Predictions of a model fitted to DFT for possibly hypothetical materials.

Compound, Space group, Method, Saturation magnetization [T]
GdTa₇O₁₉, No. 188, ML-r²SCAN, 0.230
Li₃Ni₈Cu, No. 160, ML-r²SCAN, 0.281